Estimates for ideal, clean interfaces

With ML-estimated r²SCAN+rVV10, we obtain for R-3m RbYS2(0001) on R-3m RbNdS2(0001) a work of separation W<sub>sep</sub> of 1.11 J/m².